Estimates, from a fitted model

For each compound: ML-estimated formation enthalpy [eV/atom]; ML-estimated thermal conductivity [W m⁻¹ K⁻¹]; ML-estimated bulk modulus [GPa]; ML-estimated atomic volume Ω [Å³ per atom]
Sn3As | -0.10 18.4 51 26.3
LaAl0.11Ni4.89 | -0.27 32.6 136 14.39
Ti3C5 | -0.52 28.9 221 9.81
Si5Al3 | 0.00 37.2 85 17.51
BaMoS3 | -1.49 1.16 54 22.8
Cu2IrSeO6 | -0.85 2.55 72 12.40
Y6Co23 | -0.19 14.3 123 14.40
NiBi2O4 | -1.27 2.00 66 14.70